Estimated by a model fitted to DFT

Q: What does ML-predicted r2SCAN+rVV10 give for an YbHg(110)/Pd(111) junction?
A: The work of separation W_sep is 3.5 J m-2.

Q: What does ML-predicted r2SCAN+rVV10 give for a Hf2Si(001)/Cu2GeSe3(010) junction (remark: this method failed a lab check: work of separation)?
A: The work of separation W_sep is 3.22 J m-2.

Task: estimate the ML-predicted r2SCAN+rVV10 result for a Ti3InN(100)/PdAs2(100) junction.
Answer: work of separation W_sep 3.05 J m-2

Q: What does ML-predicted r2SCAN+rVV10 give for a NdOBr(001)/BiOCl(001) junction?
A: The work of separation W_sep is 0.46 J m-2.

Q: What does ML-predicted r2SCAN+rVV10 give for R-3m CdCl2(0001) on F-43m ScPdSb(100)?
A: The work of separation W_sep is 0.4 J m-2.

Task: estimate the ML-predicted r2SCAN+rVV10 result for a MoB(001)/LaMg3(110) junction.
Answer: work of separation W_sep 2.89 J m-2

Q: What does ML-predicted r2SCAN+rVV10 give for a Ni2Si(001)/SiO2(110) (I-42d) junction (remark: this method failed a lab check: work of separation)?
A: The work of separation W_sep is 1.79 J m-2.

Q: What does ML-predicted r2SCAN+rVV10 give for a Bi2Ru2O7(111)/RbLaS2(0001) junction (remark: this method failed a lab check: work of separation)?
A: The work of separation W_sep is 0.36 J m-2.

Task: estimate the ML-predicted r2SCAN+rVV10 result for Cmcm NiB(010) on I-42m Cu2CdSnTe4(101) (remark: this method failed a lab check: work of separation).
Answer: work of separation W_sep 1.39 J m-2

Task: estimate the ML-predicted r2SCAN+rVV10 result for a TiW(111) [bcc (111)]/CaO2(001) junction (remark: this method failed a lab check: work of separation).
Answer: work of separation W_sep 9.27 J m-2

Q: What does ML-predicted r2SCAN+rVV10 give for a Ca2PI(10-14)/ZnIn2Te4(001) junction?
A: The work of separation W_sep is 0.77 J m-2.

Task: estimate the ML-predicted r2SCAN+rVV10 result for a FeSn(20-21)/Re(10-11) junction.
Answer: work of separation W_sep 3.94 J m-2